Estimated by a model fitted to DFT

ZrO2 (P42/nmc), Ag migration by the interstitial mechanism, tetragonal, charge 0 / ML-predicted r²SCAN / migration barrier 1.29 eV
bixbyite In2O3 (Ia-3), Ta_{i} diffusion, q=+3 / surrogate r²SCAN / migration barrier 1.89 eV
zinc-blende ZnTe (F-43m), migration of the Lu_{Zn}–V_{Zn} pair, q=-1 / ML-r²SCAN / migration barrier 1.47 eV
zinc-blende ZnSe (F-43m), Mn_{i} diffusion, q=+2 / surrogate r²SCAN / migration barrier 0.68 eV
rock-salt TaC (Fm-3m), migration of the La_{C}–V_{C} pair / ML-predicted r²SCAN / migration barrier 4.44 eV
fluorite-type CaF2 (Fm-3m), migration of the I_{F}–V_{F} pair, q=+1 / ML-predicted HSE / migration barrier 2.21 eV
orthorhombic YF3 (Pnma), Hf_{i} diffusion, q=+4 / estimated r²SCAN / migration barrier 2.25 eV
zinc-blende GaSb (F-43m), F_{i} diffusion, q=-1 / ML-estimated r²SCAN / migration barrier 0.91 eV